Calculated results with some random noise added

Within approximate HSE06, Zr on Hf's site next to interstitial H in HfO2 (space group Pca21) is found to have a binding energy (positive if they attract) (between neutral defects) of 0.61 eV.